Output of a DFT surrogate for real and hypothetical materials:

[ML-r²SCAN+rVV10] VC(001) (rock salt type)/W(110) interface: spacing = 1.5 Å
[ML-r²SCAN+rVV10] KBr(001) (rock salt type)/Sb(0001) interface: spacing = 3.6 Å
[ML-r²SCAN+rVV10] Ta2O5(110) (B-type pentoxide type)/Hf(0001) interface: spacing = 1.1 Å
[ML-r²SCAN+rVV10] IrO2(101) (rutile type)/Cr(110) interface: spacing = 1.3 Å
[ML-r²SCAN+rVV10] WO3(−101) (monoclinic tungsten trioxide type)/Sb(0001) interface: spacing = 2.0 Å
[ML-r²SCAN+rVV10] NiAl(110) on TaN-ended TaN(0001) (ε-TaN structure): spacing = 1.9 Å
[ML-r²SCAN+rVV10] Mo-terminated Mo3Si(110) (A15 type)/Pd(001) interface: spacing = 1.5 Å
[ML-r²SCAN+rVV10] V2C(111) (ζ-Fe2N type)/Ga(010) interface: spacing = 1.2 Å
[ML-r²SCAN+rVV10] WO3(001) (monoclinic tungsten trioxide type)/Sb(0001) interface: spacing = 2.0 Å
[ML-r²SCAN+rVV10] KBr(001) (rock salt type)/Pt(001) interface: spacing = 2.7 Å
[ML-r²SCAN+rVV10] SiO2(001) (α-cristobalite structure)/CoAl(110) interface: spacing = 1.4 Å
[ML-r²SCAN+rVV10] B-terminated W2B(001) (CuAl2 type)/Ir(111) interface: spacing = 1.6 Å